Learned estimates of DFT results for real and hypothetical materials.

ML-r2SCAN run on Ca3Lu/amorphous SiO2 gate stack (remark: a learned potential made the glass) finished: unrelaxed work of separation = 3.41 J/m²
ML-r2SCAN run on crystalline Ru3Tc/amorphous HfO2 gate stack (remark: a learned potential made the glass) finished: unrelaxed work of separation = 1.79 J/m²